Values estimated by a neural network

* Sc9Ge2As2S5 [C2/m]: ML-DFT-r2SCAN root-mean-square Fermi velocity 6.26 ×10⁵ m/s
* PbV6O11 [Cc]: ML-r²SCAN+U and HSE06 αe 31.2 Å³ per formula unit